Estimates from a network trained on simulations for materials that may not exist (not first-principles results)

| compound | symmetry | case | method | remark | result |
|---|---|---|---|---|---|
| Ti3Pd5 on c-BN(001) | - | - | ML-r2SCAN with HSE06 band edges | this method failed a lab check | Schottky barrier Φn 3.15 eV |
| Hg₀.₀₆₂₅Cd₀.₉₃₇₅S₀.₂₅Se₀.₇₅/Al₀.₆₈₇₅Ga₀.₃₁₂₅P₀.₁₂₅Sb₀.₈₇₅ heterojunction, pseudomorphic on InP(001) | - | - | ML-HSE06 with spin–orbit coupling | this method failed a lab check | valence band discontinuity ΔEv (positive if higher in Hg₀.₀₆₂₅Cd₀.₉₃₇₅S₀.₂₅Se₀.₇₅) -1.32 eV |
| AgTi in contact with SiO₂ | - | - | ML-r2SCAN | a learned potential made the glass | ideal work of separation with unrelaxed surfaces 0.68 J m⁻² |
| YIr/GaP(110) | - | - | ML-r2SCAN | - | interface energy per unit area -0.22 J m⁻² |
| NaAgAu₂O₆ | R3 | - | ML-r2SCAN | - | estimated Eg 0.75 eV |
| LaAu₂Al₅ | Immm | - | ML-r2SCAN | - | bulk modulus B0 100 GPa |
| CsLa₂CuSe₄ | Cmcm | - | ML-r2SCAN | - | G 22.1 GPa |
| LaYScInO6 | P-1 | - | ML-HSE06 | - | static dielectric constant 24.9 |
| TiFeRuSi | F4̄3m | Co-for-Si substitution, in the growth environment that most promotes this defect | ML-r2SCAN with HSE06 band edges | further charges may be stable | formation energy (EF = Eg/2) 1.46 eV |
| SrZrSe₃ (strontium zirconium selenide) | Pnma | (001) facet, from the bulk band edges | ML-HSE06 | - | ionization potential (IP) 5.58 eV |
| ordered Rb₀.₅Li₀.₅C | Pmmm | - | ML-r2SCAN | - | ΔEf 0.07 eV atom⁻¹ |
| Pd₄Cu₃H₃ | P4/mmm | - | ML-HSE06 | - | estimated Eg 0.00 eV |
| Pnna BiTaO4(010) on P3121 GeO2(10-10) | - | - | ML-r2SCAN+rVV10 with HSE06 band edges | - | valence band discontinuity ΔEv (positive if higher in BiTaO₄) 1.36 eV |
| Pm-3m KMgF3(100) on P-31m SrSb2O6(10-11) | - | - | ML-r2SCAN+rVV10 with HSE06 band edges | - | valence band discontinuity ΔEv (positive if higher in KMgF₃) -1.41 eV |
| Zn₇Be₈ReS₁₆ | P1 | - | ML-r2SCAN+rVV10 | - | effective mass of holes 3.3 m_e |
| melt-quenched amorphous (Al₂O₃)₀.₄₀₆(GeO₂)₀.₄₃₈(Ta₂O₅)₀.₁₅₆ | - | - | an ML model of a learned potential | - | mass per unit volume 4.23 g/cm³ |
| Cs2ZnTe2 | Ibam | neutral Cs vacancy, Cs-rich | ML-r2SCAN | - | energy of formation 3.15 eV |
| RaSb₂F₁₂ | P1̄ | F vacancy | ML-HSE06 | further charges may be stable | acceptor level (0/-) above Ev 5.43 eV |
| ZnIn2O4 | Fd-3m | - | ML-r2SCAN+rVV10, averaged at 300 K | - | average hole effective mass 2.93 m_e |
| CdS | P63mc | N on S's site | ML-HSE06 | further charges may be stable | acceptor level (0/-) above Ev 0.64 eV |
| Hf₃Pt in contact with SiO₂ | - | - | ML-r2SCAN | a learned potential made the glass | ideal work of separation with unrelaxed surfaces 2.97 J m⁻² |
| Zr₂InN(0001) on InGaP₂(112) [zincblende (110)], coincidence cell 3 | - | - | ML-r2SCAN+rVV10 | this method failed a lab check | W_sep 3.07 J m⁻² |
| amorphous B0.9Ca0.1O1.45 on GaN | - | - | ML-r2SCAN with hybrid band edges | a learned potential made the glass; this method failed a lab check | conduction-band offset ΔEc (B₀.₉Ca₀.₁O₁.₄₅ minus GaN) 4.29 eV |
| InₓAl₁₋ₓP (x = 0.625)/Si₀.₂₁₈₇₅Ge₀.₇₁₈₇₅Sn₀.₀₆₂₅ heterojunction, pseudomorphic on GaAs(001) | - | - | ML-HSE06 with spin–orbit coupling | this method failed a lab check | conduction band discontinuity ΔEc (positive if higher in Si₀.₂₁₈₇₅Ge₀.₇₁₈₇₅Sn₀.₀₆₂₅) -0.23 eV |
| RbBr·H2O | Pmma | - | ML-HSE06 | - | estimated Eg 5.65 eV |
| monolayer ZrNCl on ZrC(100) | - | - | ML-r2SCAN+rVV10 | - | work of separation without relaxation 0.52 J m⁻² |
| melt-quenched amorphous Sr₄₅Sb₁₁Se₄₄ | - | - | ML-r2SCAN with HSE06's shift | a learned potential made the glass; this method failed a lab check | estimated Tauc optical gap 1.96 eV |
| MnPt (platinum manganese) | Pm3̄m | (110) facet | ML-r2SCAN | - | r²SCAN adsorption energy of NH₃ -0.93 eV |
| SnTe (stannous telluride) | Pnma | As-for-Te substitution, in the growth environment that most promotes this defect | ML-r2SCAN+rVV10 with HSE06 band edges | further charges may be stable | formation energy (EF = Eg/2) 0.23 eV |
| melt-quenched amorphous (SnO₂)₀.₃₉(ZnO)₀.₃₁(HfO₂)₀.₃ | - | - | ML-r2SCAN | a learned potential made the glass | static dielectric constant ε0 16.0 |
| RuS₂ (ruthenium(IV) sulfide) | Pbca | Si-for-S substitution | ML-HSE06 | further charges may be stable | donor level (+/0) above Ev 0.55 eV |
| Y2Cr3Cd5In5S20 | P-1 | at 300 K | ML-r2SCAN+rVV10 | - | lattice thermal conductivity κ_pure of isotopically pure material 2.46 W/(m K) |